Crystal & Space group & System & Theory & Remark & Result \\
\hline
Fm-3m BaS(100) grown on R-3m Bi2Te3(0001) & - & - & ML-r²SCAN+rVV10 with HSE06 band edges & - & valence offset (film less substrate) 0.0 eV \\
Zr2Pd2AlSb & I-42d & - & ML-r2SCAN & - & static permittivity 23 \\
Sn-Zn-Te-Si-O glass (cation ratio Sn:Zn:Te:Si = 37:31:19:13) & - & - & ML-r²SCAN+rVV10 & a learned potential made the glass & density 5.5 g/cm³ \\
Sr2NiPd9 & P3m1 & - & ML-r2SCAN & - & plasma frequency 2.9 eV \\
CaLaRuSn & Pnma & (100) surface & ML-r2SCAN & - & surface energy 0.8 J/m2 \\
Zn4PSe2Br & I-42m & - & ML-r2SCAN & - & electronic permittivity by r2SCAN 6.2 \\
Pnna SnWO4(010) grown on R-3m Bi2Te2Se(0001) & - & - & ML-r²SCAN+rVV10 with HSE06 band edges & - & valence offset (film less substrate) -0.2 eV \\
Li4Ba3Ge2N6 & C2/m & - & ML-r2SCAN & - & electronic permittivity 5.5 \\